Surrogate-model predictions

## polar orthorhombic HfO2, P substituting for Hf next to substitutional Y on the Hf sublattice
ML-estimated HSE06 results
binding energy (positive if they attract) (P_Hf(-1) + Y_Hf(-1) → P_Hf–Y_Hf(-2)): 0.1 eV